Output of a DFT surrogate for possibly hypothetical materials:

formula  space group  case  functional  remark  defect formation energy of the -1 charge state for E_F at the valence band edge [eV]
Cu1 In1 La2 Se5  Pnma, no. 62  Li atom occupying a La lattice site (Li_La), under the most favorable growth conditions for the defect  ML-r2SCAN+rVV10 with HSE06 band edges  further charges may be stable  1.8